1. CdH4LiRb (P21/m): ML-r2SCAN shifted to the HSE06 gap optical absorption coefficient for vertical transitions at a wavelength of 589 nm 0.0 per μm
2. W(110)/C40-type VSi$_{2}$(0001) stack: ML-r2SCAN+rVV10 (remark: this method failed a lab check) W$_{adh}$ (upper limit 2 × metal surface energy) 5.1 J/m²
3. UMn2S5O3 (C2221): ML-r2SCAN shifted to the HSE06 gap refractive index at 589 nm for light polarized along c 3.19
4. As$_{4}$BaCu$_{6}$ (Pnnm, #58): ML-r2SCAN binding energy per atom relative to free atoms (SOC included) 3.60 eV atom⁻¹
5. As4 Ge1 Si1 Zn2 (I-4), H interstitial: ML-r2SCAN, against HSE06's band edges min(E$_{T}$ − E$_{V}$, E$_{C}$ − E$_{T}$) for the deepest defect level 0.60 eV
6. MgP$_{2}$ (Pna2$_{1}$, #33): ML-r2SCAN with spin–orbit coupling conduction-electron spin splitting 0.1 meV
7. Ta8WMo4 (I4/mmm): ML-r2SCAN cohesive energy E$_{c}$ 7.37 eV atom⁻¹
8. Ag$_{2}$Ga$_{2}$OSe$_{3}$ (C2, #5): ML-r2SCAN effective LO phonon energy ħω_LO 26.4 meV
9. ordered Hf$_{0.75}$Zr$_{0.25}$O$_{2}$ (I-42m, #121), O monovacancy (VO), defect formation energy minimized over growth conditions: ML-r2SCAN with HSE06 band edges (remark: further charges may be stable) defect formation energy at the valence band maximum (q = +2) -7.15 eV
10. RhIr4 (R-3m): ML-r2SCAN hyperbolic bandwidth 0.000 eV
11. CuIn$_{11}$La$_{3}$ (Amm2, #38): ML-r2SCAN interband ε$_{2}$ averaged over 800–2500 nm 60.0
12. S$_{3}$Sb$_{2}$ (P2$_{1}$/c, #14), absolute temperature 300 K: ML-r2SCAN+rVV10 phonon thermal conductivity parallel to c 2.54 W m-1 K-1